However they are worded, all statements below give machine-learned estimates of the named method's results, not calculations or measurements. Some random noise has been added.

With ML-DFT-r2SCAN, the dopant segregation energy for an interstitial Cr atom at an interface site in the Ni (fcc)/SiGe(110) stack (remark: an idealized interface) is -1.7 eV.
Within the ML-DFT-r2SCAN approximation, the dopant segregation energy for one Ge atom in place of a host Si atom at the interface of Pt on Si(110) (remark: an idealized interface) takes the value -0.05 eV.
In the ML-DFT-HSE06 description of 1L WS₂ containing the Bi_W substitutional defect and Ag on the W sublattice as nearest neighbours, the binding energy (energy released when two neutral defects form a neutral pair) is 1.06 eV.
Based on ML-DFT-HSE06, the E_bind for neutral defects (positive if bound) for Sn on Ge's site next to interstitial F in diamond-cubic Ge (Fd-3m) is estimated at 0.75 eV.
The pair binding energy (isolated defects minus complex) for neutral pair from neutral constituents for C on O's site next to Cl on O's site in rutile TiO2 (P42/mnm), according to ML-DFT-HSE06, is 1.5 eV.
ML-DFT-r2SCAN predicts the dopant segregation energy (positive if the dopant prefers the semiconductor interior to every interface site) for a single Mg atom replacing Ge placed at the Mo₃Ge-on-Ge(110) interface (remark: an idealized interface) to be -1.8 eV.
What does ML-DFT-r2SCAN give for the interfacial dopant segregation energy of the Cr_i defect placed at the GdSi₂ (ThSi2 type)-on-Si(100) interface (remark: an idealized interface)? -2.0 eV.
For a defect pair of the B interstitial and a S vacancy in zinc-blende ZnS (F-43m), the ML-DFT-HSE06 binding energy (positive if they attract) (between neutral defects) is 3.23 eV.
Next is interstitial Cr where ZrSi₂ (C49) meets SiGe(110) (remark: an idealized interface), where ML-DFT-r2SCAN puts the interfacial segregation energy (energy at the preferred interface site, taking the semiconductor interior as zero) at about -2.15 eV.
As for a F interstitial neighboring a substitutional Br impurity at the Ge site (F(i)–Br(Ge)) in zinc-blende Si0.5Ge0.5 (F-43m, alloy in an ordered configuration), the binding energy for neutral defects (isolated defects minus complex) with ML-DFT-HSE06 comes out at 2.5 eV.
Note that the ML-DFT-r2SCAN dopant segregation energy for Au on Si(100) with Pd at an interstitial site at the interface (remark: an idealized interface) is -1.1 eV.
Note on a nearest-neighbor Be_{Sr}–Ti_{i} pair in tetragonal SrTiO3: binding energy of the complex for neutral pair from neutral constituents (energy released on pairing) with ML-DFT-HSE06 is 3.5 eV.
If ML-DFT-HSE06 is used for a Be-for-Ga substitution complexed with a Pd-for-Ga substitution (BeGa–PdGa) in GaSb (gallium(III) antimonide), the resulting binding energy (positive if they attract) (between neutral defects) is 0.3 eV.
